These calculated values have been blurred a little, so none is exact

approximate HSE06 gives the N_B–Va_B complex in h-boron nitride (P6_3/mmc) (remark: N_B–v_B(+2) may not be converged) an E(2+/+) - E_VBM of 0.68 eV. approximate HSE06 gives F on O's site next to interstitial O in α-Al2O3 (R-3c) (remark: the host may rearrange around F_O–O_i(+1); F_O–O_i(-1) has rearranged away from the named sites) an E(+/-) - E_VBM of 2.33 eV. approximate HSE06 predicts that the C_N–Ti_Si complex in beta-silicon nitride has an E(-/2-) - E_VBM of 4.66 eV. approximate HSE06 predicts that the S_N–Y_Al complex in wurtzite aluminum nitride (P6_3mc) (remark: at or just beyond a band edge in HSE06) has an E(0/-) - E_VBM of 5.39 eV. approximate HSE06 predicts that the Ga_Si–Va_Si complex in 4H-silicon carbide (remark: Ga_Si–v_Si(0) can rearrange into a lower defect; Ga_Si–v_Si(-1) can rearrange into a lower defect; Ga_Si–v_Si can rearrange into a lower defect) has an E(0/-) - E_VBM of 0.37 eV. approximate HSE06 gives Re on W's site next to a vacancy of W in 2H-WS2 (P63/mmc) an E(-/2-) - E_VBM of 0.85 eV. approximate HSE06 gives the Fe_Ga–Li_Ga complex in alpha-gallium nitride an E(-/2-) - E_VBM of 1.21 eV. approximate HSE06 gives the C_O–Ti_Ga complex in beta-gallium(III) oxide (C2/m) an E(3+/+) - E_VBM of 2.26 eV. approximate HSE06 predicts that a vacancy of Sc next to interstitial H in cubic Sc2O3 (Ia-3) has an E(2-/4-) - E_VBM of 5.67 eV. approximate HSE06 gives the F_O–N_O complex in periclase (magnesium oxide) an E(2+/+) - E_VBM of 1.06 eV. approximate HSE06 predicts that the N_C–O_C complex in diamond (carbon) has an E(+/0) - E_VBM of 1.87 eV. approximate HSE06 gives the C_O–Va_O complex in HZO (HfZrO4) (Pc) (ordered mixed crystal) an E(2+/0) - E_VBM of 3.15 eV. approximate HSE06 predicts that the Si_Zr–O_i complex in monoclinic zirconium dioxide (P2_1/c) has an E(0/2-) - E_VBM of 2.46 eV. approximate HSE06 gives the F_O–Va_La complex in hexagonal lanthana (remark: F_O–v_La can rearrange into a lower defect) an E(2-/3-) - E_VBM of 4.4 eV. approximate HSE06 predicts that the Si_Hf–O_i complex in monoclinic hafnia (P2_1/c) (remark: some electrons of Si_Hf–O_i(-4) may be the host's own; Si_Hf–O_i(-4) may not be converged) has an E(2-/4-) - E_VBM of 5.09 eV. approximate HSE06 predicts that the Va_Si–H_i complex in sinoite (disilicon dinitride oxide) (remark: the host may rearrange around v_Si–H_i(-1)) has an E(-/2-) - E_VBM of 3.43 eV. approximate HSE06 gives the Va_Si–H_i complex in diamond cubic silicon an E(+/0) - E_VBM of 0.1 eV. approximate HSE06 gives the Si_Al–Te_As complex in cubic aluminum arsenide an E(2+/0) - E_VBM of 1.41 eV. approximate HSE06 gives a H_i center in cuprite (copper(I) oxide) an E(+/0) - E_VBM of 0.03 eV. approximate HSE06 predicts that Si on Y's site next to a vacancy of O in cubic Y2O3 (Ia-3) has an E(3+/2+) - E_VBM of 3.28 eV.